Estimates for ideal, clean interfaces

ML-estimated r²SCAN+rVV10 predicts that a tetragonal Pa(101)/hexagonal RhTe(101̄1) junction has a work of separation per unit area of 4.4 J/m2. ML-estimated r²SCAN+rVV10 gives the Sc-terminated ScB₂(0001)/Sr(111) interface (remark: this method has passed no lab check, and failed one on pairs that react) an interface separation energy of 1.4 J/m2. ML-estimated r²SCAN+rVV10 gives P4/nmm Ta2Se(001) on Pm-3m SrMg(110) a work of separation per unit area of 1 J/m2. ML-estimated r²SCAN+rVV10 gives P6/mmm SrPd5(10-10) on I4/m Ti5Se4(110) a work of separation per unit area of 2.3 J/m2.